Surrogate-model predictions

According to ML-predicted HSE06, the Be_Ga-As_i pair in zinc-blende GaAs (remark: shallow levels aren't counted) has a 0/-1 level, VBM-referenced of 1.15 eV.

According to ML-HSE06, an extra Cu atom between lattice sites as a nearest neighbour of the C interstitial in diamond cubic Si (remark: shallow levels aren't counted) has a +1/0 charge-state transition energy above the VBM of 0.45 eV.

According to estimated HSE06, the C_Zr substitutional defect paired with the Ta-on-Zr substitution at nearest-neighbour distance in monoclinic ZrO2 (remark: shallow levels aren't counted) has a transition level above valence band (-1/-3) of 4.6 eV.

According to ML-estimated HSE06, a single Ni atom replacing Hf and the Na interstitial side by side in hafnon, HfSiO4 (remark: shallow levels aren't counted) has a -3/-4 ionization level above the VBM of 7.17 eV.

According to surrogate HSE06, Ga occupying one Be site as a nearest neighbour of Co at an interstitial site in alpha-BeO (remark: shallow levels aren't counted) has a transition level above valence band (-1/-2) of 7.98 eV.

According to ML-estimated HSE06, the Y-on-B substitution directly beside a single B atom replacing N in h-BN (P63/mmc) (remark: shallow levels aren't counted) has a 0/-1 thermodynamic level (from VBM) of 3.48 eV.

At the estimated HSE06 level, the nearest-neighbour configuration of an interstitial Cu atom and the Sn-on-Mo substitution in 2H-MoS2 (remark: shallow levels aren't counted) shows a 0/-1 level relative to the VBM of 0.2 eV.

At the estimated HSE06 level, a C atom occupying an In site paired with Zn on the In site in c-In2O3 (remark: shallow levels aren't counted) shows a thermodynamic charge transition level (+2/+1) from the valence band of 0.45 eV.